Machine-learning estimates, not calculations

Calculations on P63/mmc WB2(0001) on P6/mmm LaZn5(0001) with estimated r2SCAN+rVV10 yield an ideal work of separation (W$_{sep}$) of 4.1 J m⁻².
Calculations on P-6m2 MoC(10-10) on Fd-3m Fe3O4(100) with estimated r2SCAN+rVV10 yield an ideal work of separation (W$_{sep}$) of 3.6 J m⁻².
Calculations on CaTi$_{2}$O$_{4}$(010)/ScN(100) with estimated r2SCAN+rVV10 (remark: this method failed a lab check: work of separation) yield an ideal work of separation (W$_{sep}$) of 2 J m⁻².
Calculations on P4/mbm Nb3B2(100) on C2 Ni5Ge3(100) with estimated r2SCAN+rVV10 yield an ideal work of separation (W$_{sep}$) of 4.4 J m⁻².
Calculations on NiB(111)/Ni$_{3}$Sn$_{4}$(100) with estimated r2SCAN+rVV10 yield an ideal work of separation (W$_{sep}$) of 2.7 J m⁻².
Calculations on Ni$_{2}$In$_{3}$(10$\bar{1}$0)/MgGeP$_{2}$(101) with estimated r2SCAN+rVV10 (remark: this method failed a lab check: work of separation) yield an ideal work of separation (W$_{sep}$) of 2 J m⁻².
With estimated r2SCAN+rVV10, we obtain for Fm-3m LaSb(100) on P6/mmm HfB2(10-11) an ideal work of separation (W$_{sep}$) of 2.1 J m⁻².
Calculations on P-6m2 WC(10-11) on P-6m2 TaN(10-10) with estimated r2SCAN+rVV10 yield an ideal work of separation (W$_{sep}$) of 3.5 J m⁻².
Calculations on AlNbO$_{4}$(001)/Sm$_{2}$O$_{2}$Te(101) with estimated r2SCAN+rVV10 yield an ideal work of separation (W$_{sep}$) of 0.8 J m⁻².
With estimated r2SCAN+rVV10, we obtain for Pt$_{2}$Te$_{3}$(0001)/Ti$_{2}$Se(010) an ideal work of separation (W$_{sep}$) of 1.5 J m⁻².
Calculations on Bi$_{2}$OS$_{2}$(001)/Te$_{2}$SO$_{7}$(010) with estimated r2SCAN+rVV10 yield an ideal work of separation (W$_{sep}$) of 0.2 J m⁻².
Calculations on Ta(111)/SnSe(100) [Pnma] with estimated r2SCAN+rVV10 (remark: this method failed a lab check: work of separation) yield an ideal work of separation (W$_{sep}$) of 2.8 J m⁻².